# Neural-network predictions for known or invented materials (not calculations)

When a dilute solid solution of barium in Hf (P63/mmc, hexagonal) is calculated with ML-r2SCAN meta-GGA, the impurity solution energy relative to its pure element is 3.07 eV.
We ran ML-r2SCAN meta-GGA on a dilute solid solution of iron in Al (P63/mmc, hexagonal) and found that its impurity solution energy relative to its pure element is -0.31 eV.